| formula | symmetry | method | magnetic moment [Bohr magnetons per atom] |
|---|---|---|---|
| Sr5Pd3 | P4/mmm, #123 | ML-r2SCAN | 0.001 |